Crystal; Theory; Remark; Work of separation per unit area [J m-2]
P4/nmm Ta2Se(001) on P-3m1 BaMg2P2(0001); ML-r²SCAN+rVV10; this method failed a lab check; 0.5
P6/mmm La10Si8O3(10-10) on R-3m Bi(0001); ML-r²SCAN+rVV10; this method failed a lab check; 1.1
film of MAX-phase V2GaC(0001) on Ba2PdO4(001) (I4/mmm), lattice match 2; ML-r²SCAN+rVV10; this method failed a lab check; 3.3
film of trigonal CaMg2As2(10-11) on trirutile magnesium bismuthate (110); ML-r²SCAN+rVV10; this method failed a lab check; 2.9
film of cubic ruthenium aluminide (100) on rocksaline MgMoN2(10-14), lattice match 2; ML-r²SCAN+rVV10; this method failed a lab check; 4.1
P213 RuSi(100) on Fd-3m Si(111); ML-r²SCAN+rVV10; this method failed a lab check; 3.1
Pnma PtSi(101) on I4/mmm Na2HgO2(001); ML-r²SCAN+rVV10; this method failed a lab check; 1.2
film of orthorhombic lithium triborate (100) on cubic strontium telluride (100); ML-r²SCAN+rVV10; this method failed a lab check; 0.5
film of α-Th(100) on cubic gallium arsenide (111)B; ML-r²SCAN+rVV10; this method failed a lab check; 2.8
film of tetragonal CoPt(001) on stannite silver zinc tin sulfide (110); ML-r²SCAN+rVV10; this method failed a lab check; 2.4
film of rhombohedral alumina(01-12) on cubic lithium antimonide (111); ML-r²SCAN+rVV10; this method failed a lab check; 1.2
film of hexagonal lithium peroxide (10-10) on rock-salt magnesium oxide (100); ML-r²SCAN+rVV10; this method failed a lab check; 0.6
film of tetragonal InGaSb2(100) [zincblende (110)] on orthorhombic aluminum titanate (010); ML-r²SCAN+rVV10; this method failed a lab check; 0.4
film of hexagonal niobium diboride (10-11) on B1 sodium iodide (100); ML-r²SCAN+rVV10; this method failed a lab check; 0.5
film of WC-type molybdenum phosphide (10-11) on orthorhombic scandium monogermanide (111); ML-r²SCAN+rVV10; this method failed a lab check; 3.0
film of orthorhombic lanthanum chromite (001) on cubic zinc selenide (110); ML-r²SCAN+rVV10; this method failed a lab check; 1.2
film of cubic titanium nitride (100) on trigonal GST(0001); ML-r²SCAN+rVV10; this method failed a lab check; 0.6
film of trigonal silicon nitride (10-10) on tetragonal AlGaAs2(100) [zincblende (110)]; ML-r²SCAN+rVV10; this method failed a lab check; 1.9
film of hexagonal Zr3Al3C5(0001) on cubic ruthenium aluminide (100); ML-r²SCAN+rVV10; this method failed a lab check; 5.0
R-3m PtTe(0001) on I-42d CuInSe2(103); ML-r²SCAN+rVV10; this method failed a lab check; 0.4
film of orthorhombic V2MoO8(010) on titanium disilicide (111) (Fddd); ML-r²SCAN+rVV10; this method failed a lab check; 2.0
P-3m1 CaZn2P2(0001) on Fd-3m Si(110), fit 3; ML-r²SCAN+rVV10; this method failed a lab check; 1.4
film of monoclinic Cu2SiS3(010) on tetragonal Hg2GeSe4(001); ML-r²SCAN+rVV10; this method failed a lab check; 0.4
I41/amd YSi2(001) on Fm-3m CeO2(111); ML-r²SCAN+rVV10; this method failed a lab check; 1.7